Estimated by a model fitted to DFT

compound, space group, system, functional, complex binding energy (positive means attraction) for Mg_{W}′′′ + O_{S}× → (Mg_{W}-O_{S})′′′ [eV]
2H-S2W, "P63/mmc, no. 194", defect pair of O on the S site and Mg on the W site, estimated HSE06 hybrid DFT, 0.53